Machine-learning estimates (not simulated directly)

crystal	method	remark	work of separation [J/m^2]
R-3m RbErO2(0001) on P4/mmm CoPt(001)	ML-r2SCAN+rVV10	this method failed a lab check	0.6